| crystal | symmetry | system | method | remark | result |
|---|---|---|---|---|---|
| As4Mn3Ni | Cmcm | - | ML-r2SCAN+rVV10 | - | shear modulus μ 47.7 GPa |
| InO6PtSr2 | Fm-3m | neutral Vac_O, O-rich regime | ML-r2SCAN meta-GGA | - | ΔEf 1.92 eV |
| amorphous As48Ga20Sb32 | - | - | ML-r2SCAN+rVV10 | a learned potential made the glass | formation energy -0.05 eV/atom |
| Mg2ZnAs2 | Ibca | - | ML-r2SCAN meta-GGA | - | bulk modulus K 58 GPa |
| Os2SiV | Fm-3m | - | ML-r2SCAN meta-GGA | - | heat of formation -0.37 eV/atom |
| amorphous Ti47Zr43Ba10 oxide | - | - | ML-r2SCAN with HSE06's shift | a learned potential made the glass; this method failed a lab check | predicted optical band gap Eg from the Tauc plot 4.33 eV |
| La3Ni2Cd2N3 | I4/mmm | Cd and Ni on each other's sites, charge: 0 | ML-r2SCAN meta-GGA | - | energy required to interchange two atoms on nearby lattice sites 1.46 eV |
| bilayer Sb2NiSe6 | - | - | ML-r2SCAN+rVV10 | this method failed a lab check | work of adhesion (Wad) 0.314 J m-2 |
| Sr2ScAlO5 | Ima2 | Al on Sc's site | ML-DD-RSH-CAM | further charges may be stable | charge-state transition level (0/+1) referenced to the VBM 1.36 eV |
| Gd2O15Po2Si2Ti2 | P-1 | - | ML-r2SCAN meta-GGA | - | heat of formation -2.80 eV/atom |
| In(101) on InTaO4(−111) (wolframite structure) | - | - | ML-r2SCAN+rVV10 | this method failed a lab check | separation work 0.72 J m-2 |
| YCu2Si | P3m1 | - | ML-r2SCAN meta-GGA | without LO-TO splitting | highest-frequency Γ mode without LO–TO splitting 320 cm-1 |